## indium phosphide–MgSe$_{1-x}$Te$_x$ (x = 0.25) heterointerface on a (001) ZnTe substrate
ML-HSE06+SOC results
remark: this method failed a lab check
conduction band offset E$_c$(second layer) − E$_c$(first layer): 1.0 eV

## Al$_2$O$_3$-WO$_3$-HfO$_2$ glass (37.5 mol% HfO$_2$ and 25 mol% Al$_2$O$_3$, balance WO$_3$)
ML-r²SCAN+rVV10 results
remark: a learned potential made the glass
mass density (ρ): 6.1 g/cm^3

## tetragonal Cu$_2$Sn$_2$PdPtSe$_2$S$_4$ [No. 139]
ML-r2SCAN results
plasma energy: 2.3 eV

## SiO$_2$-Y$_2$O$_3$-TiO$_2$-Ta$_2$O$_5$ glass (24.8 mol% Y$_2$O$_3$, 16.6 mol% TiO$_2$ and 2.5 mol% Ta$_2$O$_5$, balance SiO$_2$)
ML-HSE06 results
remark: a learned potential made the glass
predicted gap with tail states: 4.7 eV